double-layer MgBr2
functional: ML-r²SCAN+rVV10
remark: this method failed a lab check
separation work: 0.175 J/m^2